According to ML-r2SCAN shifted to the HSE06 gap + spin-orbit coupling, LiSrInF$_{6}$ (P312, #149) has an absorption threshold for vertical transitions at α = 10 μm⁻¹ of 8.2 eV.
At the ML-DFT-r2SCAN level, Rh$_{2}$InCu$_{2}$ (I4/mmm, #139) shows a crystal density of 11 g/cm^3.
According to ML-r2SCAN+rVV10 and r2SCAN, Si$_{5}$H$_{8}$LiClO$_{4}$ (P1, #1) has a Fröhlich α (holes) of 5.
According to ML-DFT-r2SCAN, InMg₃KSO₄ (I4₁/amd, tetragonal) has a stiffness matrix element C$_{13}$ of 46 GPa.